Machine-learning estimates, not calculations

Within surrogate HSE06 hybrid DFT, a La–N defect pair (La_{Ga}–Nᵢ) in Ga1 N1 (remark: shallow levels aren't counted) is found to have a transition level above valence band (+2/+1) of 0.56 eV.
Interstitial Be next to interstitial N in monoclinic HfO2 (space group P21/c) was studied in surrogate HSE06 hybrid DFT (remark: shallow levels aren't counted), where its transition level above valence band (+4/+3) equals 1.42 eV.
Within surrogate HSE06 hybrid DFT, a Ga–Be defect pair (Ga_{Si}–Beᵢ) in 4H-SiC (space group P6₃mc) is found to have a binding energy (positive if they attract) (Fermi level at the valence band's top) of 1.33 eV.
Within estimated HSE06 hybrid DFT, a Ge–Mo defect pair (GeAl–MoAl) in corundum (Al₂O₃) (remark: shallow levels aren't counted) is found to have a transition level above valence band (+4/+3) of 1.02 eV.